# Predictions of a model fitted to DFT for known or invented materials

When rhombohedral Bi₃MgLa₈Te₄ (R3̄m, no. 166) is calculated with ML-r²SCAN+rVV10, the energy of formation is -1.4 eV per atom.

When hexagonal Al₅Ca₃In₄ (P6₃/mmc, no. 194) is calculated with ML-r²SCAN+rVV10, the energy of formation is -0.3 eV per atom.

We ran ML-r²SCAN on Ti4Ni3Zn (R-3m) and found that its energy of formation is -0.3 eV per atom.

We ran ML-r²SCAN on Mg8NiAl2 (Immm) and found that its energy of formation is 0.0 eV per atom.